the largely disordered HfSr/Al2O3 interface, with 4.5 O/nm² at the interface was studied in ML-r2SCAN meta-GGA (remark: a learned potential made the glass; this method failed a lab check), where its effective work function (EWF) equals 3.08 eV.
V on Cd's site in CdZnSe2 in Cm was studied in ML-r2SCAN+rVV10 with HSE06 band edges (remark: further charges may be stable), where its donor level (+1/0) above E_v equals 1.31 eV.
KFe2Cl8 in C2/m, no. 12 was studied in ML-HSE06 hybrid DFT, where its estimated energy gap equals 0.06 eV.
Within ML-r2SCAN meta-GGA, PdPtGa2 in P-3m1, no. 164 (remark: without LO-TO splitting) is found to have an ω_max(Γ) of 218 cm-1.
Within ML-r2SCAN+rVV10, glassy Ti11.4Nb11.4Si6.2W1.8O69.2 (remark: a learned potential made the glass) is found to have a mass density of 3.86 g/cm^3.
Within ML-r2SCAN+U, MnZnCo2F8 in Cmmm, no. 65 is found to have an estimated energy gap of 3.24 eV.
Within ML-HSE06 hybrid DFT, NiIr2Zn3 in Cmmm, no. 65 is found to have an estimated energy gap of 0.00 eV.
the Co (10-10)/ML α-In2Se3 (octahedral In down) junction was studied in ML-r2SCAN+rVV10 with HSE06 band edges (remark: this method failed a lab check), where its electron barrier height equals -0.16 eV.